Task: estimate the ML-r2SCAN+rVV10 result for trigonal SiO$_2$(01-11) on PtF$_4$(010).
Answer: shortest distance across 1.6 Å

Q: What does ML-r2SCAN+U give for MgCrP$_2$O$_7$ [C2]?
A: The mean field temperature is 10 K.